monoclinic Sc3Pd4Sn2 (C2/m) was studied in ML-r²SCAN, where its λ_dip (reflectance) equals 459 nm.
Sc6GeS4 (Cm) was studied in ML-r²SCAN, where its λ_dip (reflectance) equals 467 nm.
Within ML-r²SCAN, hexagonal ordered Mg2TiGa0.5Al0.5 (P-6m2) is found to have a λ_dip (reflectance) of 451 nm.
Within ML-r2SCAN+rVV10, tetragonal La4ScTe5 (I4/m) is found to have a λ_dip (reflectance) of 497 nm.
orthorhombic Sr2Ni2Rh (Immm) was studied in ML-r²SCAN, where its λ_dip (reflectance) equals 500 nm.
rhombohedral Eu4NiRe2O12 (R3m) was studied in ML-r2SCAN+U, where its λ_dip (reflectance) equals 613 nm.
Within ML-r²SCAN, Zn2RhSb (Fm-3m) is found to have a λ_dip (reflectance) of 503 nm.
Within ML-r2SCAN+rVV10, Ba2MgSi (Pm) is found to have a λ_dip (reflectance) of 544 nm.
Within ML-r²SCAN, tetragonal Mg5Ag4Ge (P4/mmm) is found to have a λ_dip (reflectance) of 606 nm.
BaMg2Al4SnMo (Imm2) was studied in ML-r²SCAN, where its λ_dip (reflectance) equals 565 nm.
Within ML-r²SCAN, BaMg2Ag2Sn2 (R-3m) is found to have a λ_dip (reflectance) of 571 nm.
trigonal Al4Ga3Si2Ni2Ir (P3m1) was studied in ML-r²SCAN, where its λ_dip (reflectance) equals 570 nm.
Within ML-r²SCAN, monoclinic Zr3Sc2AlGa2Se4 (P21/m) is found to have a λ_dip (reflectance) of 479 nm.
hexagonal ErNi3B2 (P6/mmm) was studied in ML-r²SCAN, where its λ_dip (reflectance) equals 420 nm.
Within ML-r²SCAN, tetragonal VCoPt2 (P4/mmm) is found to have a λ_dip (reflectance) of 586 nm.
orthorhombic LaAuGe2 (Cmcm) was studied in ML-r²SCAN, where its λ_dip (reflectance) equals 492 nm.